A fitted model's guesses for possibly hypothetical materials.

## Ba$_2$Ga$_3$Zn$_6$ (P$\bar{6}$2m, no. 189)
ML-r2SCAN results
interband ε2 (2 eV): 19

## Mn$_3$Nb$_3$Zn$_4$Pd$_6$ (C2/m, no. 12)
ML-r2SCAN results
mean sound speed: 2.7 km/s